Estimates from a network trained on simulations:

ML-r2SCAN+rVV10 run on P6₃/mmc BaNiO₃(101̄0)/R3̄ La₄Ti₃O₁₂(0001) interface (remark: this method failed a lab check) finished: work of separation = 1.12 J/m²
ML-r2SCAN+rVV10 run on P42/mnm MgF2(100) on Fd-3m MgRh2O4(110) (remark: this method failed a lab check) finished: work of separation = 1.43 J/m²
ML-r2SCAN+rVV10 run on Fm3̄m Ag(111)/Pna2₁ ZnSiN₂(010) interface (remark: this method failed a lab check) finished: work of separation = 1.29 J/m²
ML-r2SCAN+rVV10 run on P6₃/mmc Zr(101̄1)/Pnma GeS(100) interface (remark: this method failed a lab check) finished: work of separation = 2.91 J/m²
ML-r2SCAN+rVV10 run on Fm3̄m YSb(100)/Pnma BiCuS₂(100) interface, coincidence cell 2 (remark: this method failed a lab check) finished: work of separation = 0.76 J/m²
ML-r2SCAN+rVV10 run on P6₃/mmc Al₅C₃N(0001)/Fm3̄m TaN(100) interface (remark: this method failed a lab check) finished: work of separation = 1.65 J/m²
ML-r2SCAN+rVV10 run on C2/c LuNbO₄(110)/Fm3̄m MgO(100) interface (remark: this method failed a lab check) finished: work of separation = 1.11 J/m²
ML-r2SCAN+rVV10 run on Fm3̄m Pd(111)/Pm3̄m ScF₃(110) interface (remark: this method failed a lab check) finished: work of separation = 0.54 J/m²
ML-r2SCAN+rVV10 run on P6/mmm YSi2(11-20) on Fm-3m LaTe(100) (remark: this method failed a lab check) finished: work of separation = 1.12 J/m²
ML-r2SCAN+rVV10 run on Im3̄m Nb(110)/P2₁3 PdGa(110) interface (remark: this method failed a lab check) finished: work of separation = 3.62 J/m²
ML-r2SCAN+rVV10 run on Cmcm ScGe(001)/Pm3̄m YZn(100) interface (remark: this method failed a lab check) finished: work of separation = 2.34 J/m²
ML-r2SCAN+rVV10 run on Pnna GeAsSe(001)/R3̄m Tl₂O(0001) interface (remark: this method failed a lab check) finished: work of separation = 0.29 J/m²
ML-r2SCAN+rVV10 run on Pm3̄m HoMg(111)/P6₃mc ZnO(0001)B interface, coincidence cell 2 (remark: this method failed a lab check) finished: work of separation = 4.16 J/m²
ML-r2SCAN+rVV10 run on P-3m1 Ag2F(01-11) on P63/mmc MoTe2(0001) (remark: this method failed a lab check) finished: work of separation = 0.64 J/m²
ML-r2SCAN+rVV10 run on Fm3̄m LaMg₃(110)/Pnma NiSi(001) interface (remark: this method failed a lab check) finished: work of separation = 2.69 J/m²
ML-r2SCAN+rVV10 run on Pca2₁ HfO₂(100)/P4̄2₁m BaSe₃(101) interface (remark: this method failed a lab check) finished: work of separation = 0.65 J/m²
ML-r2SCAN+rVV10 run on R3̄m KLaO₂(0001)/Pmc2₁ AlGaN₂(010) [wurtzite (10-10)] interface, coincidence cell 3 (remark: this method failed a lab check) finished: work of separation = 0.31 J/m²
ML-r2SCAN+rVV10 run on F4̄3m BP(110)/Cmc2₁ K₂S₃(110) interface (remark: this method failed a lab check) finished: work of separation = 0.59 J/m²
ML-r2SCAN+rVV10 run on R3̄m HgIn(011̄2)/Pna2₁ CdP₂(100) interface (remark: this method failed a lab check) finished: work of separation = 0.75 J/m²
ML-r2SCAN+rVV10 run on I4mm BaSrTi2O6(110) [perovskite (100)] on Cmcm InVO4(011) (remark: this method failed a lab check) finished: work of separation = 1.12 J/m²
ML-r2SCAN+rVV10 run on Cmc2₁ Bi₂SiO₅(110)/F4̄3m BP(110) interface (remark: this method failed a lab check) finished: work of separation = 1.27 J/m²
ML-r2SCAN+rVV10 run on P4₁32 Mo₃Al₂C(100)/Pbcn Mo₂C(111) interface (remark: this method failed a lab check) finished: work of separation = 5.22 J/m²
ML-r2SCAN+rVV10 run on R-3m Sr2NI(0001) on Pmc21 AlGaN2(010) [wurtzite (10-10)] (remark: this method failed a lab check) finished: work of separation = 0.28 J/m²
ML-r2SCAN+rVV10 run on Pm3̄m TaIr₃(110)/C2/c BiVO₄(111̄) interface (remark: this method failed a lab check) finished: work of separation = 2.15 J/m²